Estimates for ideal, clean interfaces

LaGaO3(120)–Tl(0001) interface
functional: ML-predicted r2SCAN+rVV10
remark: this method failed a lab check: a work of adhesion's change between two substrates
work of separation: 0.65 J/m²

LaZn5(0001) [P6/mmm] covered by PtTe2(0001) [P-3m1]
functional: ML-predicted r2SCAN+rVV10
work of separation: 1.17 J/m²